crystal; symmetry; theory; result
Y4Sb2Te; I-42d; ML-r2SCAN+rVV10; plasma frequency 1.8 eV
La6V2Ta3; Cmmm; ML-r2SCAN; plasma frequency 2.4 eV
Ag2Ta6S; Fm-3m; ML-r2SCAN; plasma frequency 3.0 eV
Tm3Mg2Al2; Cmmm; ML-r2SCAN; plasma frequency 3.3 eV
Al2FeInLa; P4/mmm; ML-r2SCAN; plasma frequency 1.8 eV
Ni6GaMnSc2Mg14; R3m; ML-r2SCAN; plasma frequency 3.0 eV
Tb2Al; I4/mcm; ML-r2SCAN; plasma frequency 2.9 eV
La3In6Ni18Ag; P4/mmm; ML-r2SCAN; plasma frequency 2.6 eV
Cu8IrCa2; P4/mmm; ML-r2SCAN; plasma frequency 4.1 eV
Rh7Pd2Cu3In21Zr14; R3m; ML-r2SCAN; plasma frequency 1.9 eV
ordered NdAlSi0.5Ge0.5Pt2; Pmmn; ML-r2SCAN; plasma energy in r2SCAN 4.2 eV
Ga4Th3Ge4; Cm; ML-r2SCAN; plasma frequency 2.7 eV
RhNi3Ga16La12; Pmmn; ML-r2SCAN; plasma frequency 1.8 eV
Ti3NiMn2RhAl2; Amm2; ML-r2SCAN; plasma frequency 2.4 eV
RhBa6O; C2/m; ML-r2SCAN+rVV10; plasma frequency 1.7 eV
Ga4Zn3AgSr2; C2/m; ML-r2SCAN; plasma frequency 5.1 eV
Pd2SrSb; Pnma; ML-r2SCAN; plasma frequency 2.3 eV
ordered Hf0.5Zr0.5; P-6m2; ML-r2SCAN; plasma frequency 3.9 eV
AgLiB; Pmma; ML-r2SCAN; plasma frequency 5.3 eV
Sn4ZnAg3Y2; P-4m2; ML-r2SCAN; plasma frequency 3.8 eV
NbGe5; P1; ML-r2SCAN; plasma frequency 3.2 eV
InRhCa4; F-43m; ML-r2SCAN; plasma frequency 1.7 eV
ordered BaPd3As0.5P0.5; R-3m; ML-r2SCAN; plasma frequency 2.7 eV
InMn4Zr3; R-3m; ML-r2SCAN; plasma frequency 3.0 eV
PtRh3Ru2; Cmcm; ML-r2SCAN; plasma frequency 6.1 eV
DySm; Cmmm; ML-r2SCAN; plasma frequency 3.5 eV
GaZn2Li; Pmmn; ML-r2SCAN, from the Fermi surface; mean plasma frequency 6.2 eV
Sc6Mg5Al; Cmmm; ML-r2SCAN; plasma frequency 3.0 eV
Rh2Mg3Ba; Cmcm; ML-r2SCAN; plasma frequency 2.9 eV
Zr2SiNi4B3; Pmmm; ML-r2SCAN; plasma energy in r2SCAN 3.7 eV
Ca2BiF2; I4/mmm; ML-r2SCAN; plasma frequency 5.0 eV
Sc2ZnAs; Amm2; ML-r2SCAN; plasma frequency 3.3 eV